About these data: all values are estimated by a machine-learned model of the named method and are neither calculated nor measured. Some random noise has been added.

In the ML-estimated r2SCAN description of a single Sb atom replacing Ge located at the Ge(111)/Zr5Ge3 boundary (remark: an idealized interface), the segregation energy (minimum dopant energy over interface sites minus its energy within the semiconductor) is about -1.08 eV.
Checked the ML-estimated r2SCAN+rVV10 relaxed interfacial work of separation for Cr(110) on TaN(10-10) (tungsten carbide structure) with an amount of Cr equivalent to 0.17 ML trapped beneath the film (remark: this method has passed no lab check, and failed one on pairs that react) and got about 2.8 J/m².
We consider Ga at a site normally held by Ge where Nb meets Ge(111) (remark: an idealized interface), for which the ML-estimated r2SCAN segregation energy (energy change on moving the dopant from inside the semiconductor to its most stable interface site) is -0.5 eV.
What does ML-estimated HSE06 give for the pair stabilization energy (energy saved by combining two neutral defects into a neutral complex) of a pair of adjacent defects in zinc-blende GaP comprising an extra Zn atom between lattice sites and As at a site normally held by P? about 0.46 eV.
The short answer is that the ML-estimated r2SCAN+rVV10 relaxed work of adhesion for the Rh(111)/MgO(110) (rock salt structure) interface after the addition of B at an areal density of 2.4 nm^-2 (remark: this method failed a lab check: a work of adhesion's change between two substrates) is 2.7 J/m2.
For reference, the ML-estimated HSE06 binding energy (energy released when two neutral defects form a neutral pair) for a single Cr atom replacing Ge next to W at a site normally held by Ge in Ge (Fd-3m) is 1.47 eV.
Note that the ML-estimated HSE06 binding energy (energy released when two neutral defects form a neutral pair) for a single Mn atom replacing Ge adjacent to the vanadium-on-Ge substitution in SiGe, ordered as zinc blende (the real alloy is random) is 1.34 eV.
The ML-estimated r2SCAN data give the film-substrate work of separation (including relaxation, with the impurity remaining on the surface where it is more stable) for the Ni(111)/PtCoO2(01-12) (delafossite structure) stack with F impurities at 4.3e14 cm⁻² between the layers (remark: not checked against measurements) as 1.23 J/m².
Within the ML-estimated HSE06 approximation, the association energy (energy released on pairing, with all species neutral) for a defect pair in 3C-SiC with N on the C sublattice next to Mo occupying one Si site takes the value about 1.85 eV.
The table lists the ML-estimated r2SCAN relaxed separation work (lower of the values for leaving the impurity on the film or on the substrate) for zircon-type ZrSiO4(101) covered first with 0.45 ML of C and then with Ni(111) (remark: not checked against measurements) as 1.02 J/m2.
Here the impurity-modified work of separation for TiC(110) (rock salt structure) covered first with a sheet density of 5.7e14 F atoms per cm² and then with Ba(110) (remark: not checked against measurements) is given by ML-estimated r2SCAN as 2.0 J/m2.
For reference, the ML-estimated HSE06 association energy (energy released on pairing, with all species neutral) for the nearest-neighbour pair of Co substituting for W and an adsorbed N atom in monolayer WSe2 is about 1.1 eV.
When the Rh(001)/scheelite-type BaWO4(001) interface after the addition of P at an areal density of 9.5 nm^-2 (remark: this method failed a lab check: a work of adhesion's change between two substrates) is treated with ML-estimated r2SCAN+rVV10, the interfacial work of separation (both surfaces relaxed, impurity retained by the one that binds it more strongly) is about 0.3 J/m².
Next is an interface between amorphous In0.8Nb0.2O1.7 and Si(001) containing one In atom in place of a host Si atom (remark: an idealized interface; a learned potential made the glass), where ML-estimated r2SCAN puts the interfacial segregation energy (energy at the preferred interface site, taking the semiconductor interior as zero) at about -0.8 eV.
Within ML-estimated HSE06, the neutral-state binding energy for the B_i defect as a nearest neighbour of one Nb atom in place of a host Ge atom in SiGe, ordered as zinc blende (the real alloy is random) comes to 1.84 eV.
According to ML-estimated r2SCAN, the bulk-to-interface transfer energy (dopant energy at the best interface site minus that in the semiconductor) for C occupying one Si site at the amorphous La0.8Si0.2O1.6/Si(001) interface (remark: an idealized interface; a learned potential made the glass) equals about -0.7 eV.
For a vacancy left by a missing Sb atom in the first coordination shell of substitutional Se on the Sb site in GaSb (F-43m), we find the ML-estimated HSE06 neutral binding energy (referenced to the two isolated neutral defects, positive if pairing is favoured) to be about 1.5 eV.
For Sn(100) bonded to fluorite-type CoSi2(110) with O at a dose of 5.9e14 cm^-2 in between (remark: this method has passed no lab check, and failed one on pairs that react), ML-estimated r2SCAN+rVV10 gives the relaxed adhesion energy (work per area to split the interface, minimized over which surface keeps the impurity) as about 1.3 J/m2.
